Output of a DFT surrogate for real and hypothetical materials:

With ML-DFT-r2SCAN, we obtain for the orthorhombic AlRbCl₄ (210) surface (Pnma) an ionization energy of 7.91 eV.